Estimates for ideal, clean interfaces

| crystal | method | remark | result |
|---|---|---|---|
| Cmcm TaB(010) on Cmce P(010) | ML-predicted r2SCAN+rVV10 | this method failed a lab check: work of separation | ideal work of separation (W$_{sep}$) 2.76 J/m² |
| ScGe(111) deposited on cubic C(111) | ML-predicted r2SCAN+rVV10 | this method failed a lab check: work of separation | ideal work of separation (W$_{sep}$) 4.22 J/m² |
| LiPb(10$\bar{1}$1) deposited on NiSb(0001) | ML-predicted r2SCAN+rVV10 | - | ideal work of separation (W$_{sep}$) 2.27 J/m² |
| Cr(100) deposited on Bi$_{2}$Te$_{3}$(0001) | ML-predicted r2SCAN+rVV10 | this method failed a lab check: work of separation | ideal work of separation (W$_{sep}$) 1.56 J/m² |
| W(110)/ZnAl$_{2}$O$_{4}$(001) | ML-predicted r2SCAN+rVV10 | this method failed a lab check: a work of adhesion's change between two substrates | separation work 1.57 J/m² |
| Cmc21 MoP2(021) on Fm-3m NiSi2(111) | ML-predicted r2SCAN+rVV10 | - | ideal work of separation (W$_{sep}$) 1.99 J/m² |
| AgMg(110)/LaInO$_{3}$(001) | ML-predicted r2SCAN+rVV10 | this method failed a lab check: a work of adhesion's change between two substrates | separation work 1.76 J/m² |
| Ta$_{6}$S(100) deposited on Th(111) | ML-predicted r2SCAN+rVV10 | - | ideal work of separation (W$_{sep}$) 2.91 J/m² |
| P63/mmc PtSb(10-10) on I-42d ZnSiAs2(110) | ML-predicted r2SCAN+rVV10 | this method failed a lab check: work of separation | ideal work of separation (W$_{sep}$) 1.31 J/m² |
| RbDyO$_{2}$(10$\bar{1}$1) deposited on Bi$_{2}$SiO$_{5}$(110) | ML-predicted r2SCAN+rVV10 | - | ideal work of separation (W$_{sep}$) 1.03 J/m² |
| Ag(001) on Li2O(111) (antifluorite structure) | ML-predicted r2SCAN+rVV10 | this method failed a lab check: a work of adhesion's change between two substrates | separation work 0.67 J/m² |
| P6/mmm MgB2(10-10) on P-3m1 CaZn2P2(0001) | ML-predicted r2SCAN+rVV10 | this method failed a lab check: work of separation | ideal work of separation (W$_{sep}$) 1.97 J/m² |
| NaScO$_{2}$(0001) deposited on Si$_{3}$Ge(110) [diamond structure (100)] | ML-predicted r2SCAN+rVV10 | - | ideal work of separation (W$_{sep}$) 1.61 J/m² |
| I4/mcm TiSb2(110) on P6/mmm HfB2(10-11) | ML-predicted r2SCAN+rVV10 | - | ideal work of separation (W$_{sep}$) 2.39 J/m² |
| cubic NbN(100) deposited on Ga$_{2}$S$_{3}$(010) | ML-predicted r2SCAN+rVV10 | this method failed a lab check: work of separation | ideal work of separation (W$_{sep}$) 0.96 J/m² |
| Rh(001) on AlF3(01−12) (rhombohedral trifluoride structure) | ML-predicted r2SCAN+rVV10 | this method failed a lab check: a work of adhesion's change between two substrates | separation work 0.45 J/m² |